- BiPoI (space group P3m1): ML-HSE06 estimated VBM–CBM gap 1.12 eV
- Mg4As6N12Se (space group I-43m), (110) surface: ML-r²SCAN E_vac − E_VBM 5.55 eV
- NdTmO2Te (space group P3m1), temperature: 300: ML-r²SCAN Tr(κ_L)/3 of the isotopically pure material at room temperature (BTE, r2SCAN functional) 8.0 W/(m·K)
- orthorhombic La3TaO7 (100)/tetragonal SnO2 (100): ML-r2SCAN+rVV10 with HSE06 band edges valence band discontinuity ΔE_v (positive if higher in La3TaO7) 2.79 eV